Estimated by a model fitted to DFT

| Crystal | Functional | Remark | Interfacial work of separation [J m-2] |
|---|---|---|---|
| ZnTe(111)A/BaTe₂(100) stack | ML-r2SCAN+rVV10 | - | 0.55 |
| TiH₂(101)/Ni(111) stack | ML-r2SCAN+rVV10 | - | 3.48 |
| LuNiSb(100)/Ca₂AsI(10-14) stack | ML-r2SCAN+rVV10 | - | 1.52 |
| Al(100)/Ba₅Sb₄(100) stack | ML-r2SCAN+rVV10 | this method failed a lab check: work of separation | 1.21 |
| Ti₅Si₃(10-10)/NbPd₃(001) stack | ML-r2SCAN+rVV10 | - | 4.52 |
| ZrB₂(0001)/OsAl₂(001) stack | ML-r2SCAN+rVV10 | this method failed a lab check: work of separation | 3.95 |
| TiTc(111)/Ti₆O(0001) stack | ML-r2SCAN+rVV10 | - | 5.12 |
| PtIn₂(111)/Co₂AlSi₂(0001) stack | ML-r2SCAN+rVV10 | - | 1.72 |